Surrogate-model predictions

CuS(0001) on an orthorhombic BaTiO3(010) substrate by ML-r²SCAN+rVV10 (remark: this method failed a lab check: work of separation) -> ideal work of separation (W_sep) 0.7 J m⁻²
PaN(100) on a Mo3Al2C(100) substrate by ML-r²SCAN+rVV10 -> ideal work of separation (W_sep) 3.2 J m⁻²
NiSi2(111) on a TeO3(0001) substrate by ML-r²SCAN+rVV10 (remark: this method failed a lab check: work of separation) -> ideal work of separation (W_sep) 4.5 J m⁻²
Fm-3m ScB12(110) on Fd-3m Si(110) by ML-r²SCAN+rVV10 (remark: this method failed a lab check: work of separation) -> ideal work of separation (W_sep) 3.4 J m⁻²